Estimated by a model fitted to DFT

| Compound | Symmetry | Case | Functional | Remark | Result |
|---|---|---|---|---|---|
| α-germanium | - | substitutional P dopant neighboring Li in an interstitial position | surrogate HSE06 | shallow levels aren't counted | (0/2+) transition level above the valence band 0.55 eV |
| BN (boron nitride) | F-43m, No. 216 | Ba on the B site neighboring Li on the B site | ML-predicted HSE06 | shallow levels aren't counted | (3-/2-) triple acceptor level above the valence band 4.05 eV |
| baddeleyite-type hafnium dioxide | - | Be on the Hf site neighboring Mn on the Hf site | ML-estimated HSE06 | shallow levels aren't counted | (0/1+) donor level above the valence band 1.08 eV |
| bixbyite yttrium(III) oxide | - | Ba on the Y site neighboring Ta on the Y site | ML-HSE06 | shallow levels aren't counted | (0/1+) donor level above the valence band 4.65 eV |
| baddeleyite (zirconium oxide) | - | C in an interstitial position neighboring Co in an interstitial position | ML-predicted HSE06 | shallow levels aren't counted | (2+/5+) transition level above the valence band 2.54 eV |
| alpha-aluminium oxide | R-3c, No. 167 | Na on the Al site neighboring Sc on the Al site | ML-estimated HSE06 | shallow levels aren't counted | (1-/0) acceptor level above the valence band 1.32 eV |
| zinc-blende gallium(III) phosphide | - | Ga vacancy neighboring Cl in an interstitial position | surrogate HSE06 | shallow levels aren't counted | (1-/0) acceptor level above the valence band 0.56 eV |
| diamond cubic Si | Fd-3m | I on Si's site next to interstitial Na | ML-predicted HSE06 | shallow levels aren't counted | (1+/2+) double donor level above the valence band 0.59 eV |
| zinc-blende indium(III) phosphide | - | Al on the In site neighboring C in an interstitial position | estimated HSE06 | shallow levels aren't counted | (1-/0) acceptor level above the valence band 1.3 eV |
| wurtzite BeO | P63mc | Hf on Be's site next to Sb on Be's site | ML-HSE06 | shallow levels aren't counted | (2-/1-) double acceptor level above the valence band 8.57 eV |
| rutile titania | P4_2/mnm, No. 136 | B on the Ti site neighboring La on the Ti site | ML-estimated HSE06 | shallow levels aren't counted | (2-/0) transition level above the valence band 0.9 eV |
| beta-Ga2O3 | C2/m | Cl on O's site next to Se on O's site | ML-estimated HSE06 | shallow levels aren't counted | (1+/3+) transition level above the valence band 1.2 eV |
| zircon-type hafnium orthosilicate | - | Mn on the Hf site neighboring Fe in an interstitial position | ML-predicted HSE06 | shallow levels aren't counted | (2+/3+) triple donor level above the valence band 0.99 eV |
| HfZrO4 (hafnium zirconate) | Pc, No. 7 | C on the O site neighboring Cr in an interstitial position, compositionally ordered alloy | ML-HSE06 | shallow levels aren't counted | (4+/6+) transition level above the valence band 2.3 eV |
| B4 zinc(II) oxide | - | As on the O site neighboring a Zn vacancy | ML-estimated HSE06 | shallow levels aren't counted | (1-/1+) transition level above the valence band 1.78 eV |
| InGaZnO4 | P2/m | Ca on In's site next to Mg on Zn's site, an ordered alloy | ML-estimated HSE06 | shallow levels aren't counted | (0/1+) donor level above the valence band 0.17 eV |
| 2H-tungsten disulphide | - | C on the S site neighboring Y on the W site | ML-estimated HSE06 | shallow levels aren't counted | (1-/0) acceptor level above the valence band 0.47 eV |
| cubic zinc telluride | - | Cl on the Te site neighboring F on the Te site | ML-HSE06 | shallow levels aren't counted | (2-/0) transition level above the valence band 2.1 eV |
| zinc-blende ZnSe | F-43m, No. 216 | Sn on the Zn site neighboring Ti on the Zn site | ML-predicted HSE06 | shallow levels aren't counted | (2+/3+) triple donor level above the valence band 0.83 eV |
| cubic diamond (carbon) | - | substitutional O dopant neighboring Cl in an interstitial position | ML-estimated HSE06 | shallow levels aren't counted | (0/1+) donor level above the valence band 2.18 eV |
| fluorite calcium difluoride | - | Mo on the Ca site neighboring W on the Ca site | ML-HSE06 | shallow levels aren't counted | (2-/1-) double acceptor level above the valence band 8.32 eV |
| hexagonal La2O3 | P-3m1 | Se on O's site next to a vacancy of O | ML-estimated HSE06 | shallow levels aren't counted | (0/1+) donor level above the valence band 4.22 eV |
| 4H-carborundum | - | B on the Si site neighboring F in an interstitial position | ML-HSE06 | shallow levels aren't counted | (2-/0) transition level above the valence band 2.16 eV |
| hexagonal gallium(III) nitride | - | Re on the Ga site neighboring Sn on the Ga site | ML-estimated HSE06 | shallow levels aren't counted | (3+/4+) transition level above the valence band 0.15 eV |
| rutile GeO2 | P42/mnm | Ni on Ge's site next to a vacancy of Ge | surrogate HSE06 | shallow levels aren't counted | (5-/4-) transition level above the valence band 2.8 eV |
| cubic scandium(III) oxide | Ia-3, No. 206 | C on the O site neighboring a Sc vacancy | estimated HSE06 | shallow levels aren't counted | (3-/1-) transition level above the valence band 4.39 eV |
| low quartz (silicon dioxide) | - | B on the Si site neighboring Y on the Si site | ML-HSE06 | shallow levels aren't counted | (1-/0) acceptor level above the valence band 2.24 eV |
| cubic boron monoarsenide | F-43m, No. 216 | Ti on the B site neighboring a B vacancy | ML-estimated HSE06 | shallow levels aren't counted | (0/1+) donor level above the valence band 0.14 eV |
| Si2N2O | Cmc21 | Cl on N's site next to interstitial Ni | ML-HSE06 | shallow levels aren't counted | (2+/3+) triple donor level above the valence band 0.54 eV |
| zircon (ZrSiO4) | - | Cl on the O site neighboring Ti on the Si site | surrogate HSE06 | shallow levels aren't counted | (0/1+) donor level above the valence band 4.39 eV |
| sphalerite (zinc(II) sulfide) | - | Al on the Zn site neighboring Co in an interstitial position | ML-estimated HSE06 | shallow levels aren't counted | (0/1+) donor level above the valence band 2.65 eV |
| wurtzite aluminium nitride | - | Be on the Al site neighboring Fe on the Al site | surrogate HSE06 | shallow levels aren't counted | (2-/1-) double acceptor level above the valence band 3.94 eV |